Approximate values: calculated results with some random noise added.

Approximate HSE06 puts the trap level Et − Ev (0/-2) for H in an interstitial position adjacent to a Sc-for-Hf substitution (Hᵢ–Sc_Hf) in ferroelectric orthorhombic hafnia at 4.18 eV.
The approximate PBE0 functional places the trap level Et − Ev (+2/+1) for Cu in an interstitial position adjacent to an Al-for-Hf substitution (Cuᵢ–Al_Hf) in monoclinic hafnia (P2₁/c) at 1.03 eV.
The approximate r2SCAN functional places the trap level Et − Ev (-1/-2) for Al on Si's site next to Sc on Si's site in 4H-SiC (P63mc) at 0.75 eV.
The predicted trap level Et − Ev (-1/-2) for a B-on-N antisite defect adjacent to a B-on-N antisite defect (BN–BN) in hexagonal boron nitride, using approximate HSE06, is 5.4 eV.
For the trap level Et − Ev (+1/0) of a Sc-for-Hf substitution adjacent to a N-for-O substitution (ScHf–NO) in HZO (Pc, chemically ordered alloy), approximate PBE0 yields about 2.74 eV.
